# Learned estimates of DFT results for possibly hypothetical materials (not simulated directly)

caesium lithium yttrium chloride (Fm-3m, no. 225) by ML-DD-r2SCANH with spin-orbit coupling → estimated band gap 8.46 eV
C2HO2Br3 (C2/c) by ML-hybrid DFT (HSE06) → estimated band gap 4.88 eV